These calculated values have been blurred a little, so none is exact

According to approximate HSE06, C on O's site next to F on O's site in monoclinic HfO2 in P21/c has a complex binding energy for EF = Ev + Eg/2 (positive means attraction) of 0.15 eV.